Estimates, from a fitted model

# ML-estimated C13 [gigapascals]; ML-estimated hardness [GPa]; ML-estimated bulk modulus B [gigapascals]; ML-estimated volume per atom [Å³]
Ca3HgH7 (calcium mercury hydride) 24 2.90 43.2 12.61
Cs3HgCl5 (cesium mercury chloride) 7.0 0.473 12.1 35.8
CsIF 11 0.75 16.6 34.0
SrZn2F6 (strontium zinc fluoride) 56 2.33 69 13.81
AgHoSe2 (silver holmium selenide) 46 1.48 56 24.7
AlTlS2 (aluminum thallium sulfide) 19 1.16 33.2 24.1
manganese tetrafluoride (MnF4) 15 2.94 19.3 12.35
NaNiBr3 (sodium nickel bromide) 11 0.82 19.4 25.7
Ni-Mn compound NiMn2 77 3.52 105 12.71
Bi4GeS7 22 1.34 41.8 24.6
Pr6WO12 90 7.5 134 15.11
Pr-Rh-Sn compound PrRhSn5 50 2.89 77 24.2
tetragonal Ta5SiB2 [I4/mcm, no. 140] 150 23.2 258 13.81
EuAsF [P4/nmm] 39 3.26 55 20.0
CaCoC2S6 24 2.26 35.4 19.34
dolomite-type SrMgC2O6 56 3.77 84 11.32
Ce2N8W3 90 12.3 169 12.66
calcium bromide chloride (CaBrCl) 11 0.57 21.2 30.0
Mg0.98Fe0.02O2H2 [P-3m1] 9 3.76 42.4 8.15
hexagonal KLiSeO4 [P63, no. 173] 20 1.74 29.3 15.47
RbGaSe2 (rubidium gallium selenide) 16 1.20 23.8 30.2
Bi2Ag5Sb3S12 34 1.01 39.4 23.0